Estimated by a model fitted to DFT

At the estimated HSE06 level, nickel at an interstitial site complexed with a germanium-for-gallium substitution in monoclinic Ga2O3 shows a binding energy (positive if they attract) (Ge_Ga(+1) + Ni_i(0) → Ge_Ga–Ni_i(+1)) of 0.1 eV.
At the ML-estimated HSE06 level, a tin-for-hafnium substitution complexed with a manganese-for-hafnium substitution in HfO2 (hafnium oxide) in Pca21 shows a binding energy (positive if they attract) (Mn_Hf(+1) + Sn_Hf(0) → Mn_Hf–Sn_Hf(+1)) of 0.13 eV.
At the ML-estimated HSE06 level, a lithium-for-zirconium substitution complexed with a fluorine-for-oxygen substitution in monoclinic ZrO2 (remark: shallow levels aren't counted) shows a transition level above valence band (+2/+1) of 0.44 eV.
At the estimated HSE06 level, a fluorine-for-nitrogen substitution complexed with a copper-for-boron substitution in h-BN in P63/mmc (remark: shallow levels aren't counted) shows a transition level below conduction band (-1/-2) of 0.55 eV.
According to ML-estimated HSE06, potassium at an interstitial site complexed with a copper-for-aluminum substitution in θ-Al2O3 in C2/m has a binding energy (positive if they attract) (Cu_Al(0) + K_i(+1) → Cu_Al–K_i(+1)) of 0.49 eV.
At the surrogate HSE06 level, lithium at an interstitial site complexed with a chlorine-for-carbon substitution in 4H-SiC shows a binding energy (positive if they attract) (Cl_C(-1) + Li_i(+1) + e⁻ → Cl_C–Li_i(-1)) of 1.49 eV.
At the ML-HSE06 level, interstitial oxygen complexed with a magnesium-for-cerium substitution in fluorite CeO2 (remark: shallow levels aren't counted) shows a transition level above valence band (0/-2) of 1.56 eV.
According to ML-HSE06, nickel at an interstitial site complexed with a scandium-for-zinc substitution in ZnO (zinc oxide) has a binding energy (positive if they attract) (between neutral defects) of 0.07 eV.